Machine-learning estimates, not calculations

Fm-3m NbN(100) on Imm2 SrSi6N8(010) | ML-r2SCAN+rVV10 (remark: this method failed a lab check: work of separation) | work of separation 1.8 J/m²
tetragonal RuO<sub>2</sub> (110) with a cubic ThGe (100) overlayer | ML-r2SCAN+rVV10 | work of separation 3.4 J/m²
hexagonal CdS (10-10) with a cubic BaZrO<sub>3</sub> (100) overlayer | ML-r2SCAN+rVV10 | work of separation 0.7 J/m²
orthorhombic ZnSiN<sub>2</sub> (010) with an orthorhombic GeAsSe (001) overlayer | ML-r2SCAN+rVV10 | work of separation 0.6 J/m²
tetragonal ZnP<sub>2</sub> (001) with an orthorhombic Sr<sub>3</sub>P<sub>4</sub> (110) overlayer | ML-r2SCAN+rVV10 | work of separation 0.8 J/m²
orthorhombic Cu<sub>2</sub>GeTe<sub>3</sub> (010) with an orthorhombic Cr<sub>3</sub>C<sub>2</sub> (001) overlayer | ML-r2SCAN+rVV10 | work of separation 2.2 J/m²
orthorhombic NaMgF<sub>3</sub> (010) with a tetragonal Cr<sub>5</sub>B<sub>3</sub> (001) overlayer | ML-r2SCAN+rVV10 (remark: this method failed a lab check: work of separation) | work of separation 1.7 J/m²
cubic SrTiO<sub>3</sub> (110) with a TaN (10-11) (P-62m) overlayer | ML-r2SCAN+rVV10 (remark: this method failed a lab check: work of separation) | work of separation 2.3 J/m²
Re (0001)/Si-terminated Mo<sub>3</sub>Si (110) interface | ML-r2SCAN+rVV10 (remark: this method has passed no lab check, and failed one on pairs that react) | work of separation 4.8 J/m²
cubic NdCd (111) with a cubic MgAg (111) overlayer | ML-r2SCAN+rVV10 | work of separation 1.9 J/m²
InSe (0001) (P-6m2) with a cubic TbMg (111) overlayer | ML-r2SCAN+rVV10 (remark: this method failed a lab check: work of separation) | work of separation 2.1 J/m²
rhombohedral PtCoO<sub>2</sub> (01-12) with a hexagonal Tm (10-11) overlayer | ML-r2SCAN+rVV10 | work of separation 4.7 J/m²
cubic Fe (100) with a hexagonal PdTe (0001) overlayer | ML-r2SCAN+rVV10 | work of separation 2.7 J/m²
orthorhombic Ti<sub>2</sub>Se (110) with a monoclinic MoTe<sub>2</sub> (001) overlayer | ML-r2SCAN+rVV10 | work of separation 1.9 J/m²
cubic Pt (111) with a cubic LiZn (110) overlayer | ML-r2SCAN+rVV10 | work of separation 4 J/m²
cubic C (111) with a cubic V (110) overlayer | ML-r2SCAN+rVV10 (remark: this method failed a lab check: work of separation) | work of separation 6.4 J/m²
cubic Li<sub>2</sub>Te (111) with an orthorhombic BeO<sub>2</sub>H<sub>2</sub> (011) overlayer | ML-r2SCAN+rVV10 | work of separation 0.5 J/m²
orthorhombic PdS<sub>2</sub> (001) with a cubic PtSn<sub>2</sub> (111) overlayer | ML-r2SCAN+rVV10 (remark: this method failed a lab check: work of separation) | work of separation 0.5 J/m²
trigonal BaSb<sub>2</sub>O<sub>6</sub> (11-20) with a TiSi<sub>2</sub> (010) (Fddd) overlayer | ML-r2SCAN+rVV10 (remark: this method failed a lab check: work of separation) | work of separation 2.8 J/m²
R32 Ni3Se2(01-12) on Imm2 Cu2SnTe3(010) | ML-r2SCAN+rVV10 | work of separation 1.4 J/m²
tetragonal Pt<sub>2</sub>Si (101) with a tetragonal MnIr (101) overlayer | ML-r2SCAN+rVV10 | work of separation 3.3 J/m²
trigonal BaMg<sub>2</sub>Sb<sub>2</sub> (0001) with a tetragonal CaO<sub>2</sub> (001) overlayer | ML-r2SCAN+rVV10 | work of separation 2.3 J/m²
tetragonal ThCl<sub>4</sub> (001) with a cubic PrCd (100) overlayer | ML-r2SCAN+rVV10 (remark: this method failed a lab check: work of separation) | work of separation 1.2 J/m²
Immm Na2PtO2(011) on C2/c GdNbO4(010) | ML-r2SCAN+rVV10 | work of separation 0.6 J/m²